Estimates from a network trained on simulations for real and hypothetical materials (not simulated directly).

We ran ML-r²SCAN+rVV10 on the PdS (100) surface in P4_2/m, tetragonal and found that its surface energy is 1.17 J/m².

When ThSe2 in P-3m1, trigonal is calculated with ML-r²SCAN+U+rVV10, the formation energy is -1.86 eV per atom.